Predictions of a model fitted to DFT for real and hypothetical materials (not first-principles results).

Task: estimate the ML-r²SCAN result for the (1 1 1) face of Ca$_2$Si (space group Fm$\bar{3}$m).
Answer: ionization energy 2.75 eV